These calculated values have been blurred a little, so none is exact

Formula, Space group, Case, Functional, Remark, Result
GaN, -, N self-interstitial neighboring a Fe atom occupying a Ga lattice site, approximate HSE06, -, complex binding energy for Fermi level in the middle of the gap (> 0 is attractive) 1.12 eV
monoclinic HfO2, P21/c, interstitial H next to interstitial H, approximate HSE06, -, complex binding energy for neutral defects (> 0 is attractive) 3.19 eV
monoclinic ZrO2, -, Ti atom occupying a Zr lattice site neighboring a Ga atom occupying a Zr lattice site, approximate HSE06, the host may rearrange around Ga_Zr–Ti_Zr(+1), (0/+) CTL above the VBM 0.19 eV
beta-Ga2O3, "C2/m, no. 12", N atom occupying an O lattice site neighboring a Be atom occupying a Ga lattice site, approximate HSE06, Be_Ga–N_O(+2) has rearranged away from the named sites; the host may rearrange around Be_Ga–N_O(+2), complex binding energy for (Be_Ga-N_O)^{2+} from Be_Ga^{0} + N_O^{2+} (> 0 is attractive) 1.54 eV